Surrogate-model predictions

{"formula": "Ge-I", "case": "Zn_Ge-Zn_Ge pair", "xc": "ML-HSE06", "E_B (neutral) [eV]": -0.11}
{"formula": "wurtzite AlN", "case": "interstitial H next to interstitial O", "xc": "ML-predicted HSE06", "remark": "shallow levels aren't counted", "energy of the -1/-3 transition above the valence band top [eV]": 4.78}
{"formula": "SiGe", "sg": "F-43m", "case": "La atom at an interstitial site, q = +3, ordered zinc-blende", "xc": "ML-r2SCAN", "migration energy [eV]": 1.46}
{"formula": "alpha-quartz SiO2", "sg": "P3221", "case": "Cd_Si-Cr_i complex", "xc": "estimated HSE06", "fixed-charge binding energy for Cd_Si(-2) + Cr_i(+1) → Cd_Si–Cr_i(-1) [eV]": 2.99}
{"formula": "bixbyite Y2O3", "case": "Hf_Y substitution next to La replacing an Y atom", "xc": "ML-predicted HSE06", "binding energy (positive if they attract) (between neutral defects) [eV]": 0.16}
{"formula": "HfZrO4", "sg": "Pc", "case": "nearest-neighbour configuration of a single Na interstitial and Si occupying one O site, an ordered alloy", "xc": "estimated HSE06", "binding energy when E_F lies at mid-gap [eV]": 0}
{"formula": "zinc-blende CdTe", "case": "interstitially diffusing Ru [+4]", "xc": "ML-HSE06", "long-range migration barrier [eV]": 1.26}
{"formula": "silicon", "case": "Bi_Si–V_Si complex, q = -2", "xc": "ML-r2SCAN", "migration barrier [eV]": 1.78}
{"formula": "c-BN", "case": "nearest-neighbor pair of substitutional Ga on the B sublattice and substitutional C on the N sublattice", "xc": "ML-HSE06", "binding energy for C_N(0) + Ga_B(0) → C_N–Ga_B(0) [eV]": 0.07}
{"formula": "bulk 2H-MoS2", "case": "single Cu atom replacing Mo paired with the C-on-S substitution at nearest-neighbour distance", "xc": "estimated HSE06", "Fermi-level-dependent binding energy at mid-gap [eV]": 0.87}
{"formula": "InGaZnO4", "sg": "P2/m", "case": "B_Ga-V_In pair, an ordered alloy", "xc": "ML-estimated HSE06", "remark": "shallow levels aren't counted", "transition level above valence band (-2/-3) [eV]": 1.6}
{"formula": "monoclinic Ga2O3", "case": "extra, interstitial Mn atom beside a H atom at an interstitial site", "xc": "ML-HSE06", "remark": "shallow levels aren't counted", "+2/+1 ionization level above the VBM [eV]": 3.24}
{"formula": "anatase TiO2", "case": "complex of S at an O site and the O vacancy", "xc": "ML-estimated HSE06", "energy gain upon S_O(+6) + v_O(+2) → S_O–v_O(+8) [eV]": -0.49}
{"formula": "beta-Si3N4", "sg": "P63/m", "case": "substitutional Ta on the Si sublattice paired with a Ta atom occupying a Si site", "xc": "ML-HSE06", "energy lowering upon pairing, Ta_Si(0) + Ta_Si(0) → Ta_Si–Ta_Si(0) [eV]": 1.32}
{"formula": "GeO2", "case": "diffusing Br interstitials, q = +1, rutile", "xc": "ML-estimated r2SCAN", "migration barrier [eV]": 0.61}
{"formula": "4H-SiC", "case": "Ag replacing a C atom paired with interstitial N", "xc": "ML-HSE06", "remark": "shallow levels aren't counted", "0/-1 charge-state transition energy above the VBM [eV]": 1.69}